ML estimates for real and hypothetical materials (not simulated directly):

| compound | theory | remark | energy of formation [eV/atom] |
|---|---|---|---|
| Zr$_{0.7}$Y$_{0.3}$O$_{0.776}$N$_{0.716}$ glass | ML-r²SCAN+rVV10 | a learned potential made the glass | -2.71 |
| Hf$_{55}$Nb$_{13}$B$_{32}$ glass | ML-r2SCAN meta-GGA | a learned potential made the glass | -0.24 |
| (Al$_{2}$O$_{3}$)$_{0.59}$(Y$_{2}$O$_{3}$)$_{0.3}$(Ta$_{2}$O$_{5}$)$_{0.11}$ glass | ML-r²SCAN+rVV10 | a learned potential made the glass | -3.41 |
| Ge$_{53}$As$_{13}$Sb$_{34}$ glass | ML-r²SCAN+rVV10 | a learned potential made the glass | 0.16 |
| La$_{0.51}$Si$_{0.49}$O$_{0.819}$N$_{0.618}$ glass | ML-r²SCAN+rVV10 | a learned potential made the glass | -2.57 |
| (SiO$_{2}$)$_{0.603}$(ZrO$_{2}$)$_{0.339}$(B$_{2}$O$_{3}$)$_{0.058}$ glass | ML-r²SCAN+rVV10 | a learned potential made the glass | -3.11 |
| (SnO$_{2}$)$_{0.55}$(GeO$_{2}$)$_{0.35}$(WO$_{3}$)$_{0.1}$ glass | ML-r²SCAN+rVV10 | a learned potential made the glass | -1.74 |
| (B$_{2}$O$_{3}$)$_{0.342}$(ZnO)$_{0.658}$ glass | ML-r²SCAN+rVV10 | a learned potential made the glass | -2.13 |